Estimated by a model fitted to DFT

MnGa(001) [P4/mmm] on a HfRu(100) [Pm-3m] substrate
functional: ML-predicted r²SCAN+rVV10
work of separation: 4.3 J/m²

Pm-3n W(110) on Pm-3n Nb3Te(110)
functional: ML-predicted r²SCAN+rVV10
work of separation: 5.9 J/m²

CaTi2O4(001) [Cmcm] on a TiTc(100) [Pm-3m] substrate
functional: ML-predicted r²SCAN+rVV10
work of separation: 2.6 J/m²

Fd-3m LiGa(111) on P63/m Sr3GaN3(0001)
functional: ML-predicted r²SCAN+rVV10
remark: this method failed a lab check: work of separation
work of separation: 1.5 J/m²

R3m NiS(11-20) on P63/mmc BaAgP(10-10)
functional: ML-predicted r²SCAN+rVV10
remark: this method failed a lab check: work of separation
work of separation: 1 J/m²

Pt6Si5(001) [P2_1/m] on an InSe(0001) [R3m] substrate
functional: ML-predicted r²SCAN+rVV10
remark: this method failed a lab check: work of separation
work of separation: 0.6 J/m²

CuS2(110) [Pa-3] on a WN(10-10) [P-6m2] substrate
functional: ML-predicted r²SCAN+rVV10
work of separation: 0.6 J/m²

PdAs2(100) [Pa-3] on a VP(10-10) [P6_3/mmc] substrate
functional: ML-predicted r²SCAN+rVV10
work of separation: 1.5 J/m²